# Surrogate-model predictions (not calculations)

ML-r²SCAN+rVV10 with HSE06 band edges run on monoclinic NaOH·3H₂O in P2₁/c, Fe_Na (remark: further charges may be stable) finished: transition level above valence band (+1/0) = 5.24 eV
ML-HSE06 run on triclinic Rb₃Ag₄BO₅ in P-1, N_O (remark: further charges may be stable) finished: transition level above valence band (0/-1) = 1.80 eV
ML-r2SCAN run on HfNi in contact with a-HfO₂ (remark: a learned potential made the glass; this method failed a lab check) finished: effective work function = 3.57 eV
an ML model of a learned potential run on amorphous As–S (41 at.% As and 59 at.% S) finished: density = 2.99 g/cm³
ML-r2SCAN run on orthorhombic SrIrSe₃ (strontium iridium selenide) in Cmcm finished: mean linear thermal expansion at 300 K = 11.7 ppm/K
ML-r2SCAN run on Y2Sc4Si6O21 in C2 finished: estimated band gap = 5.17 eV
ML-r2SCAN run on rhombohedral Ni₃Ga₂SnO₈ (nickel gallium tin oxide) in R-3m finished: estimated band gap = 1.55 eV
ML-r²SCAN+rVV10 with HSE06 band edges run on orthorhombic BaNb₂O₆ (021) contacted by rock-salt NbN (100) (remark: this method failed a lab check) finished: electron barrier = 0.26 eV